{"formula": "Sr2RhAuAl4", "sg": "Amm2, no. 38", "xc": "ML-r2SCAN", "longitudinal sound speed [km/s]": 4.48}
{"formula": "Ba8InGa2", "sg": "C2/m, no. 12", "xc": "ML-r2SCAN", "longitudinal sound speed [km/s]": 2.41}
{"formula": "yttrium ruthenate pyrochlore", "xc": "ML-r2SCAN", "longitudinal sound speed [km/s]": 7.37}
{"formula": "Mg2ZrIr3", "sg": "P-3m1, no. 164", "xc": "ML-r2SCAN", "longitudinal sound speed [km/s]": 4.86}
{"formula": "Y6VZn2Rh3", "sg": "P4/mmm, no. 123", "xc": "ML-r2SCAN", "longitudinal sound speed [km/s]": 4.49}
{"formula": "La5TiV3Cu2", "sg": "C2/c", "xc": "ML-r2SCAN", "longitudinal sound speed [km/s]": 3.32}
{"formula": "Au5As", "sg": "P312", "xc": "ML-r2SCAN", "longitudinal sound speed [km/s]": 2.90}
{"formula": "MnBa5Ag2", "sg": "I4/mmm, no. 139", "xc": "ML-r2SCAN", "longitudinal sound speed [km/s]": 2.34}
{"formula": "DyCr2", "sg": "P63/mmc, no. 194", "xc": "ML-r2SCAN", "longitudinal sound speed [km/s]": 3.52}
{"formula": "CrV3O10", "sg": "P-4m2, no. 115", "xc": "ML-r2SCAN+U", "longitudinal sound speed [km/s]": 6.10}
{"formula": "Ti4MgC2O", "sg": "P-6m2", "xc": "ML-r2SCAN", "longitudinal sound speed [km/s]": 8.13}
{"formula": "As2B", "sg": "Pnma, no. 62", "xc": "ML-r2SCAN", "longitudinal sound speed [km/s]": 5.52}
{"formula": "LaMgSn", "sg": "P-62m", "xc": "ML-r2SCAN", "longitudinal sound speed [km/s]": 4.26}
{"formula": "sodium hydrogen cyanamide (NaCN2H)", "sg": "Pbcm, no. 57", "xc": "ML-r2SCAN", "longitudinal sound speed [km/s]": 5.40}
{"formula": "PtTiO4", "sg": "Cmmm, no. 65", "xc": "ML-r2SCAN", "longitudinal sound speed [km/s]": 6.83}
{"formula": "dititanium carbide (Ti2C)", "sg": "P-31m, no. 162", "xc": "ML-r2SCAN", "longitudinal sound speed [km/s]": 8.07}